{"formula": "Cs2Cd6S7", "sg": "P-421m", "xc": "ML-r2SCAN+rVV10", "hole mass [m_e]": 1.47}
{"formula": "Sr₃RhO₅", "sg": "No. 140", "xc": "ML-r2SCAN+U", "hole mass [m_e]": 4.2}